# Estimates from a network trained on simulations (not first-principles results)

CuK₂PF₆ in C2 was studied in ML-r2SCAN+rVV10, where its electron DOS mass m_de equals 2.9 m₀.